Machine-learning estimates, not calculations

In on Zr's site next to a vacancy of O in Hf0.5Zr0.5O2 in hafnia's polar orthorhombic form, with Hf and Zr in alternate (001) planes was studied in surrogate HSE06 (remark: shallow levels aren't counted), where its transition level above valence band (+1/-1) equals 3.74 eV.